# A fitted model's guesses for real and hypothetical materials (not calculations)

| Crystal | Theory | Remark | Result |
|---|---|---|---|
| non-crystalline Si0.75La0.25O1.295N0.387 | ML-DFT (r2SCAN) | a learned potential made the glass | estimated gap with tail states 3.5 eV |
| non-crystalline Ga34Ge40S26 (at.%) | ML-r2SCAN+D3 | a learned potential made the glass | estimated gap without tail states 1.6 eV |
| non-crystalline (SiO2)0.766(MgO)0.17(Sc2O3)0.064 | ML-hybrid DFT (HSE06) | a learned potential made the glass | estimated gap with tail states 5.7 eV |
| amorphous As23Ga13Al8Te56 | ML-r2SCAN+D3 | a learned potential made the glass | estimated gap without tail states 1.1 eV |
| non-crystalline Al0.81Si0.19O1.324N0.181 | ML-DFT (r2SCAN) | a learned potential made the glass | estimated gap with tail states 3.6 eV |
| amorphous Ge22Si12Co4S62 | ML-r2SCAN+D3 | a learned potential made the glass | estimated gap without tail states 2.2 eV |
| non-crystalline Ge12Si6As12Se38S32 (at.%) | ML-r2SCAN+D3 | a learned potential made the glass | estimated gap without tail states 2.1 eV |
| non-crystalline Ta13Sb87 (at.%) | ML-hybrid DFT (HSE06) | a learned potential made the glass | estimated gap without tail states 1.5 eV |